Calculated results with some random noise added

Formula; Symmetry; Case; Functional; Remark; Result
GaN (gallium nitride); -; carbon substituting for gallium next to a vacancy on the gallium sublattice; approximate HSE06; -; binding energy (positive if they attract) (C_Ga(+1) + v_Ga(-3) → C_Ga–v_Ga(-2)) 2.34 eV
α-quartz SiO2; P3221; boron substituting for silicon next to the sodium interstitial; approximate HSE06; -; binding energy (positive if they attract) (B_Si(0) + Na_i(+1) → B_Si–Na_i(+1)) 0.38 eV
monoclinic HfO2; -; fluorine substituting for oxygen next to sulfur substituting for oxygen; approximate HSE06; "F_O–S_O(+7) is lower with its parts further apart; F_O–S_O(+7) may not be converged; the host may rearrange around S_O(+6); S_O(+6) may not be converged; a level of F_O–S_O may be missing"; binding energy (positive if they attract) (F_O(+1) + S_O(+6) → F_O–S_O(+7)) -1.38 eV
3C-SiC; -; nitrogen substituting for carbon next to phosphorus substituting for silicon; approximate HSE06; -; binding energy (positive if they attract) (N_C(+1) + P_Si(+1) → N_C–P_Si(+2)) -1.01 eV
Ge; -; substitutional sulfur next to the hydrogen interstitial; approximate HSE06; -; binding energy (positive if they attract) (S_Ge(0) + H_i(+1) → S_Ge–H_i(+1)) 1.72 eV
HfZrO4; Pc; Mg on Hf's site next to Sr on Hf's site, an ordered alloy; approximate HSE06; "the host may rearrange around Mg_Hf–Sr_Hf(+2); the host may rearrange around Mg_Hf(+1); a lower state of Mg_Hf(+1) may be missing; the host may rearrange around Sr_Hf(+1)"; binding energy (positive if they attract) (Mg_Hf(+1) + Sr_Hf(+1) → Mg_Hf–Sr_Hf(+2)) 1.34 eV
2H-MoS2; -; nitrogen substituting for sulfur next to a vacancy on the molybdenum sublattice; approximate HSE06; "the host may rearrange around N_S–v_Mo(-3); N_S–v_Mo(-3) may not be converged; N_S–v_Mo can rearrange into a lower defect"; binding energy (positive if they attract) (N_S(-1) + v_Mo(-2) → N_S–v_Mo(-3)) -0.67 eV
InGaZnO4 (indium gallium zinc oxide); P2/m; aluminum substituting for zinc next to silicon substituting for gallium, an ordered alloy; approximate HSE06; -; binding energy (positive if they attract) (Fermi level at the valence band's top) 0.09 eV
beta-Ga2O3; -; germanium substituting for gallium next to the oxygen self-interstitial; approximate HSE06; -; binding energy (positive if they attract) (between neutral defects) 0.97 eV
GaAs (gallium arsenide); -; beryllium substituting for gallium next to indium substituting for gallium; approximate HSE06; -; binding energy (positive if they attract) (between neutral defects) 0.49 eV
zircon-type HfSiO4; -; yttrium substituting for hafnium next to a vacancy on the oxygen sublattice; approximate HSE06; -; binding energy (positive if they attract) (Y_Hf(-1) + v_O(-2) → Y_Hf–v_O(-3)) -0.61 eV
alpha-Al2O3; -; fluorine substituting for oxygen next to the hydrogen interstitial; approximate HSE06; a lower state of F_O–H_i(+3) may be missing; binding energy (positive if they attract) (F_O(+1) + H_i(+1) + h⁺ → F_O–H_i(+3)) -0.11 eV
antiferrodistortive SrTiO3; -; aluminum substituting for titanium next to magnesium substituting for titanium; approximate HSE06; "sensitive to the host's soft mode; the perfect host can distort, which the reference lacks; the host may rearrange around Al_Ti–Mg_Ti(0); the host may rearrange around Mg_Ti(0)"; binding energy (positive if they attract) (between neutral defects) 0.33 eV
diamond cubic Si; Fd-3m; Zn on Si's site next to a vacancy of Si; approximate HSE06; -; binding energy (positive if they attract) (Zn_Si(-2) + v_Si(0) → Zn_Si–v_Si(-2)) 1.72 eV
AlN (aluminum nitride); -; hafnium substituting for aluminum next to silicon substituting for aluminum; approximate HSE06; the host may rearrange around Hf_Al–Si_Al(-2); binding energy (positive if they attract) (Hf_Al(-1) + Si_Al(-1) → Hf_Al–Si_Al(-2)) 1.65 eV
zinc blende Si0.5Ge0.5; -; gallium substituting for silicon next to gallium substituting for silicon, an ordered alloy; approximate HSE06; -; binding energy (positive if they attract) (Ga_Si(-1) + Ga_Si(-1) → Ga_Si–Ga_Si(-2)) -0.02 eV
cubic BAs; F-43m; carbon substituting for arsenic next to a vacancy on the boron sublattice; approximate HSE06; -; binding energy (positive if they attract) (Fermi level at mid-gap) -0.04 eV
2H-WSe2; -; molybdenum substituting for tungsten next to nitrogen substituting for selenium; approximate HSE06; -; binding energy (positive if they attract) (Mo_W(0) + N_Se(0) → Mo_W–N_Se(0)) -0.4 eV
monoclinic ZrO2; -; niobium substituting for zirconium next to silicon substituting for zirconium; approximate HSE06; -; binding energy (positive if they attract) (Fermi level at mid-gap) 0.29 eV
bixbyite Sc2O3; -; aluminum substituting for scandium next to magnesium substituting for scandium; approximate HSE06; -; binding energy (positive if they attract) (between neutral defects) 0.35 eV
bixbyite In2O3; -; silicon substituting for indium next to a vacancy on the indium sublattice; approximate HSE06; -; binding energy (positive if they attract) (Fermi level at the conduction band's bottom) 1.89 eV
cubic diamond (C); -; substitutional silicon next to substitutional tin; approximate HSE06; -; binding energy (positive if they attract) (Fermi level at mid-gap) -3.27 eV